perovskite cerium scandate by ML-r²SCAN+U -> effective mass of electrons 12.4 m0
GeC2O4·3H2O in P-1, #2 by ML-r²SCAN+rVV10 -> effective mass of electrons 6.6 m0
Sr8VFe4Mo3O24 in P-1, #2 by ML-r²SCAN+U -> effective mass of electrons 1.64 m0
Rb2PdS2 in Immm, #71 by ML-r²SCAN+rVV10 -> effective mass of electrons 0.92 m0
C18H22N4O6 in P-1, #2 by ML-r²SCAN+rVV10 -> effective mass of electrons 6.4 m0
NaAg3ZrSe4 in P-43m, #215 by ML-r²SCAN+rVV10 -> effective mass of electrons 0.32 m0
La2ScCrSe6 in P21/c, #14 by ML-r²SCAN+rVV10 -> effective mass of electrons 0.98 m0
CaTa4Mn5BO18 in C2/m by ML-r²SCAN+U -> effective mass of electrons 2.36 m0
C10H8Cl2O5 in Ima2, #46 by ML-r²SCAN+rVV10 -> effective mass of electrons 7.3 m0
Cs2RbMgH5 in Immm, #71 by ML-DFT (r2SCAN) -> effective mass of electrons 0.59 m0
Li18Ca2AmTaO18 in R-3, #148 by ML-DFT (r2SCAN) -> effective mass of electrons 23.3 m0
Y2SeTe2 in I41md, #109 by ML-r²SCAN+rVV10 -> effective mass of electrons 0.43 m0
Zn2Sn3Te5 in R3m by ML-r²SCAN+rVV10 -> effective mass of electrons 0.34 m0
Rb2MnHgCl6 in Fm-3m, #225 by ML-r²SCAN+U+rVV10 -> effective mass of electrons 0.30 m0
NaNb(AsO4)2 in C2/m, #12 by ML-DFT (r2SCAN) -> effective mass of electrons 1.19 m0
Na2MgZr2S6 in C2/m by ML-r²SCAN+rVV10 -> effective mass of electrons 0.84 m0
LaScO3 (lanthanum scandate) in P21/m, #11 by ML-DFT (r2SCAN) -> effective mass of electrons 0.88 m0
SiGeMo14S32 in Cm, #8 by ML-DFT (r2SCAN) -> effective mass of electrons 1.90 m0
Sn3Sr2CaSe6 in C2/m, #12 by ML-r²SCAN+rVV10 -> effective mass of electrons 0.30 m0
Mn5Si4O14 in P-1 by ML-r²SCAN+U -> effective mass of electrons 15.0 m0
Ba2PtThO6 in Fm-3m, #225 by ML-DFT (r2SCAN) -> effective mass of electrons 0.71 m0
Cs2Li3AlO4 in Ibam by ML-DFT (r2SCAN) -> effective mass of electrons 0.53 m0
LuMgAlO4 in Pnma, #62 by ML-DFT (r2SCAN) -> effective mass of electrons 0.43 m0
K2ScP2S7 in P-1, #2 by ML-r²SCAN+rVV10 -> effective mass of electrons 2.16 m0
LaH15C18O3 in P3m1, #156 by ML-r²SCAN+rVV10 -> effective mass of electrons 2.67 m0
SrZn(SiO3)2 in R-3m, #166 by ML-r²SCAN+U -> effective mass of electrons 0.43 m0
Tl2Np2O7 in C2/m by ML-DFT (r2SCAN) -> effective mass of electrons 3.7 m0
C2H6ON2 in P21/c, #14 by ML-r²SCAN+U -> effective mass of electrons 2.48 m0
RbAuBr3 in C2/m, #12 by ML-r²SCAN+rVV10 -> effective mass of electrons 0.227 m0
Na3Al3Zn12GeSe26 in P21/c by ML-DFT (r2SCAN) -> effective mass of electrons 1.04 m0
CdScInCl6 in P312, #149 by ML-r²SCAN+rVV10 -> effective mass of electrons 2.9 m0
Bi5Ir5PbS16 in C2/c, carriers: electrons by ML-HSE06 with spin-orbit coupling where it matters, over all directions -> effective mass of electrons 0.53 m0